Approximate values: calculated results with some random noise added.

What does approximate PBE0 give for the binding energy of the complex (Hf$_\text{Zr}^{0}$ + F$_\text{i}^{0}$ -> (Hf$_\text{Zr}$–F$_\text{i}$)$^{0}$, energy cost of separating the pair) of the Hf-F pair (Hf$_\text{Zr}$–F$_\text{i}$) in monoclinic zirconium(IV) oxide (P2$_1$/c) (remark: Hf_Zr–F_i can rearrange into a lower defect; the host may rearrange around F_i(0); F_i can rearrange into a lower defect)? about 0.0 eV.
In approximate DFT (r2SCAN), the energy barrier for three-dimensional migration associated with diffusion of interstitial As in garnet Y$_3$Al$_5$O$_{12}$ (Ia-3d, 1- charge state) (remark: In r2SCAN a form with the displaced host atom further from the guest, or the host further rearranged, lies up to 0.4 eV below the lowest compact form; The lowest form's or the saddle's largest moves, in the smaller cell and then in HSE06, add up to over 0.8 Å, so HSE06's value is less sure) is 1.0 eV.
Modelling a 2-fold supercell of the molybdenum Σ3(111) grain boundary containing interstitial carbon at position 3 with approximate r²SCAN (Ansatz, on a learned potential's structure, mesh ang: 32), one finds that the segregation energy per point defect is about -0.97 eV.
Question: For B on C's site next to N on C's site in 4H-SiC (P63mc), what is the binding energy of the complex (Fermi level at the valence band maximum, energy cost of separating the pair) in approximate hybrid DFT (HSE06)? Answer: -0.1 eV.
Within approximate DFT (r2SCAN), the segregation energy per point defect for a Σ3(112) grain boundary in W with N in hole 1 comes to about -1.9 eV.
For reference, the approximate hybrid DFT (HSE06) migration barrier in the (0 0 1) plane for In migration by the interstitial mechanism in WSe2 (P63/mmc, bulk 2H, charge +1) (remark: r2SCAN's barrier changed by -0.24 eV from the smaller supercell to the larger, so it may not be converged in the cell's size) is 1.66 eV.
For v$_\text{Zr}$-mediated Hf$_\text{Zr}$ diffusion in monoclinic zirconium(IV) oxide (P2$_1$/c, 4- charge state), the 3D migration energy E$_m$ (upper bound) expected from approximate DFT (r2SCAN) is about 3.78 eV.
For the transition level (2-/0) above E$_v$ for Cl on O's site next to N on O's site in α-Al2O3 (R-3c) (remark: the host may rearrange around Cl_O–N_O(-2); at or just beyond a band edge in HSE06), the approximate DFT (r2SCAN) value is about 7.09 eV.
The approximate PBE0 functional places the donor level (0/+) above E$_v$ for the C-S pair (C$_\text{B}$–S$_\text{N}$) in boron nitride (F-43m) (remark: C_B–S_N(0) can rearrange into a lower defect; C_B–S_N can rearrange into a lower defect) at 3.96 eV.
In the approximate hybrid DFT (HSE06) description of the N-H pair (N$_\text{O}$–H$_\text{i}$) in hafnium(IV) silicate (I4$_1$/amd), the metastable transition level (3+/4+) above E$_v$ is about 0.98 eV.
[approximate hybrid DFT (HSE06)] The binding energy of the complex (neutral defects, energy cost of separating the pair) for the Sn-F pair (Sn$_\text{Ge}$–F$_\text{i}$) in α-germanium is about 0.09 eV.
We consider the O-Si pair (O$_\text{N}$–Si$_\text{Al}$) in wurtzite aluminium nitride, for which the approximate hybrid DFT (HSE06) binding energy of the complex (neutral defects, energy cost of separating the pair) is about 1.9 eV.
Method: approximate hybrid DFT (HSE06); property: binding energy of the complex (neutral defects, energy cost of separating the pair); structure: the Al-Sn pair (Al$_\text{Ga}$–Sn$_\text{Ga}$) in indium gallium zinc oxide (P2/m, alloy in an ordered configuration); value: about -0.2 eV.
Entry for the N-W pair (N$_\text{O}$–W$_\text{In}$) in indium gallium zinc oxide (P2/m, alloy in an ordered configuration): approximate hybrid DFT (HSE06) double donor level (+/2+) above E$_v$ = 2.97 eV.
Approximate HSE06 (VASP, unrelaxed) puts the Φ$_{Bn}$ shift for S for Si in the film (site 1, with 3 Ge and 1 Si as neighbours) at a contact of amorphous Ti0.50(Si,Ge)0.50 on Si0.5Ge0.5, wide sample 1 at -0.1 eV.
Our approximate DFT (r2SCAN) estimate of the Q$_d$ for v$_\text{Ta}$-mediated Cu$_\text{Ta}$ diffusion in bcc elemental tantalum (Im-3m) is about 4.36 eV.
